Approximate values: calculated results with some random noise added.

The approximate r²SCAN (VASP, relaxed, force limit: 0.01, spin orbit: False) data give the segregation energy ΔE_seg vs. bulk for substitutional In on Si site 1 (2 Ge and 2 Si neighbours) in plane 4 of the a-Ti₀.₅₀(Si,Ge)0.50/Si₀.₅Ge₀.₅ contact (wide sample 7) as about -0.23 eV.
Note that the approximate r²SCAN (VASP, unrelaxed, k points: 4) segregation energy ΔE_seg vs. bulk for the Ga-for-Si substitution in layer 4 of a-Ti₀.₃₃(Si,Ge)0.67/Si₀.₅Ge₀.₅ interface sample 2 (site 1, NN: 1 Ge + 3 Si) is 0.1 eV.
According to approximate r²SCAN (VASP, relaxed), the segregation energy ΔE_seg vs. bulk for As for Si in plane 2 (site 1, with 4 Si as neighbours) at a contact of amorphous Ti0.50Si0.50 on Si, sample 1 equals about -0.6 eV.
Our approximate r²SCAN (VASP, relaxed) estimate of the segregation energy ΔE_seg vs. bulk for In for Si in plane 1 (site 2, with 1 Ti, 2 Ge and 2 Si as neighbours) at a contact of amorphous Ti0.33(Si,Ge)0.67 on Si0.5Ge0.5, sample 2 is -0.63 eV.
For the aluminum dopant replacing silicon at site 1 of atomic plane 1 (coordinated by 4 Si) at the interface between silicon and amorphous Pt₀.₅₀Si₀.₅₀, sample 1, we find the approximate r²SCAN (VASP, relaxed) segregation energy ΔE_seg vs. bulk to be about -0.5 eV.
The entry for phosphorus replacing silicon at site 3 (surrounded by 4 Co and 2 Si) in atomic plane 1 of sample 1 of an amorphous Co₀.₅₀Si₀.₅₀ contact on silicon records the approximate HSE06 + SOC segregation energy ΔE_seg vs. bulk as about -0.6 eV.
[approximate HSE06 + SOC] The segregation energy ΔE_seg vs. bulk for substitutional Al on Si site 5 (1 Ti and 4 Si neighbours) in plane 1 of the a-Ti₀.₅₀Si₀.₅₀/Si contact (wide sample 6) is about -1.55 eV.
For the tin dopant replacing silicon at site 1 of atomic plane 4 (coordinated by 4 Si) at the interface between silicon and amorphous Hf₀.₅₀Si₀.₅₀, sample 2, the segregation energy ΔE_seg vs. bulk expected from approximate r²SCAN (Ansatz, on VASP's structure, spin orbit: False) is about -0.1 eV.
With approximate HSE06 (VASP, unrelaxed, k points: 2), the segregation energy ΔE_seg vs. bulk for B for Ge in the film (site 5, with 5 Ti and 3 Ge as neighbours) at a contact of amorphous Ti0.50Ge0.50 on Ge, sample 3 is -0.34 eV.
